## Yb₂Te₄SO₁₄ (P1̄), (110) surface plane
an ML model of the study of adsorption in HSE06+D4 (starting from r2SCAN's structures) results
E_ads of OH (HSE06+D4): 1.75 eV

## Y3Mg2Co3 (Cmcm), (023) surface
ML-RPBE results
H adsorption energy (RPBE): -0.72 eV

## GeAs₄Se₇ (P3̄m1), (0001) surface plane
an ML model of the study of adsorption in HSE06+D4 (starting from r2SCAN's structures) results
E_ads(S) from HSE06+D4: 0.96 eV

## ScBiRb₂Te₄ (P2/m), (100) surface plane
an ML model of the study of adsorption in HSE06 (starting from r2SCAN's structures) results
adsorption energy E_ads of H at the HSE06 level: 1.18 eV

## Ir₃CoZn₆ZrLa₂ (Pm3̄m), (100) surface plane
ML-r²SCAN results
H₂O adsorption energy (r2SCAN): -0.80 eV

## RbPtCu5AlAs2 (P3m1), (0001) surface
an ML model of the study of adsorption in HSE06+D4 (starting from r2SCAN+rVV10's structures) results
E_ads(H) from HSE06+D4: 0.17 eV

## HfU₂B₄ (C2/m), (001) surface plane
ML-RPBE results
N adsorption energy (RPBE): -1.94 eV

## Co₂Sm₃Ge₃ (Cmcm), (010) surface plane
ML-RPBE results
ΔE_ads(CO) at the RPBE level: -1.26 eV

## BaGe₃ (I4/mmm), (103) surface plane
ML-r²SCAN results
S adsorption energy (r2SCAN): -1.43 eV

## IrNi₅Sc₆ (Cmmm), (010) surface plane
ML-RPBE results
Cl adsorption energy (RPBE): -2.18 eV

## Ti₂PtZnLi₂O₈ (P2₁2₁2₁), (001) surface plane
ML-RPBE results
H adsorption energy (RPBE): -0.58 eV

## BiIn₄ (C2/m), (312̄) surface plane
ML-RPBE results
S adsorption energy (RPBE): -0.16 eV

## CoFeGe₂ (Pm3̄m), (211) surface plane
an ML model of the study of adsorption in HSE06+D4 (starting from r2SCAN's structures) results
E_ads(H) from HSE06+D4: -0.21 eV

## ScGe₄N₅ (Immm), (001) surface plane
an ML model of the study of adsorption in HSE06+D4 (starting from r2SCAN's structures) results
E_ads of OH (HSE06+D4): 0.26 eV

## Pd₂Ho₃Ge₃ (Cmcm), (010) surface plane
an ML model of the study of adsorption in HSE06+D4 (starting from r2SCAN's structures) results
E_ads(O) from HSE06+D4: -1.45 eV

## germanium(IV) oxide (GeO₂) (C2/c), (310) surface plane
an ML model of the study of adsorption in HSE06+D4 (starting from r2SCAN's structures) results
E_ads(H) from HSE06+D4: -0.54 eV

## InSr₄Ba₅Ge₃ (I4/m), (110) surface plane
an ML model of the study of adsorption in HSE06+D4 (starting from r2SCAN's structures) results
E_ads(H) from HSE06+D4: -0.67 eV

## Au₈Ge (I4/mmm), (001) surface plane
ML-RPBE results
ΔE_ads(OH) at the RPBE level: 0.73 eV

## UTi3N4 (Cmmm), (111) surface
ML-r²SCAN results
O adsorption energy (r2SCAN): -2.11 eV

## CuSb₂As₃ (Cc), (010) surface plane
an ML model of the study of adsorption in HSE06+D4 (starting from r2SCAN's structures) results
E_ads of H₂O (HSE06+D4): -0.62 eV

## Sn₃NiHo₂ (Fmmm), (010) surface plane
an ML model of the study of adsorption in HSE06+D4 (starting from r2SCAN+rVV10's structures) results
E_ads of COOH (HSE06+D4): -2.00 eV

## ReGa₁₅N₁₆ (I4̄3m), (211) surface plane
ML-r²SCAN results
H adsorption energy (r2SCAN): -1.32 eV

## Zn₃Sr₂ (Cmcm), (010) surface plane
ML-r²SCAN results
O adsorption energy (r2SCAN): -1.89 eV

## Cu₅Sc₄Sr (P4/mmm), (100) surface plane
ML-r²SCAN results
F adsorption energy (r2SCAN): -3.10 eV